Machine-learning estimates, not calculations

corundum (Al2O3), Fe_Al-Ga_Al complex
functional: surrogate HSE06
binding energy associated with Fe_Al(0) + Ga_Al(0) → Fe_Al–Ga_Al(0): 0 eV

α-quartz SiO2, Ca_Si-S_O pair
functional: ML-predicted HSE06
remark: shallow levels aren't counted
0/-1 thermodynamic level (from VBM): 3.86 eV

wurtzite GaN, first-neighbour pair formed by C at a site normally held by N and the Ta_Ga substitutional defect
functional: ML-predicted HSE06
binding energy with the Fermi level at the valence band's top: 0.3 eV

Hf0.5Zr0.5O2 in hafnia's polar orthorhombic form, with Hf and Zr in alternate (001) planes, N occupying one O site as a nearest neighbour of Ba at a site normally held by Zr
functional: ML-estimated HSE06
binding energy (positive if they attract) (Ba_Zr(-2) + N_O(-1) → Ba_Zr–N_O(-3)): -0.66 eV

tetragonal ZrO2, diffusing Mo interstitials carrying total charge +6
functional: ML-estimated r2SCAN
rate-limiting migration barrier: 2.9 eV

o-HfO2 [Pca21], nearest-neighbor pair of a vacant Hf site and Se at an O site
functional: ML-HSE06
remark: shallow levels aren't counted
0/-2 ionization level above the VBM: 2.5 eV

silicon, complex of a Cu_i interstitial and a Ni atom at an interstitial site
functional: estimated HSE06
remark: shallow levels aren't counted
location of ε(+1/0) above the valence band edge: 0.97 eV

beta-Ga2O3, extra, interstitial N atom beside As substituting for Ga
functional: surrogate HSE06
remark: shallow levels aren't counted
+1/-1 charge-state transition energy above the VBM: 3.38 eV

4H-CSi, substitutional vanadium on the Si site neighboring substitutional Ga on the Si site
functional: ML-predicted HSE
binding energy Eb (Ga_Si′ + vanadium_Si^• → (Ga_Si-vanadium_Si)^×, energy cost of separating the pair): 0.61 eV

ZnSe, vacancy-mediated In_Zn (V_Zn partner) [-1], zinc-blende
functional: ML-HSE06
diffusion barrier: 1.56 eV

zinc-blende InP, Y at a site normally held by In next to one H atom in an interstitial position
functional: ML-predicted HSE06
binding energy (attraction positive) for Y_In(0) + H_i(+1) → Y_In–H_i(+1): 0.22 eV

cubic GaAs, Ge_Ga substitution beside Ga on the As site
functional: estimated HSE06
E_B (neutral): 1.75 eV